Estimated by a model fitted to DFT

{"formula": "film of InF3(0001) on GaF3(0001)", "xc": "ML-estimated r²SCAN+rVV10", "ideal work of separation (W_sep) [J/m^2]": 1.72}
{"formula": "film of Bi4Ge3O12(110) on InNbO4(110)", "xc": "ML-estimated r²SCAN+rVV10", "ideal work of separation (W_sep) [J/m^2]": 1.44}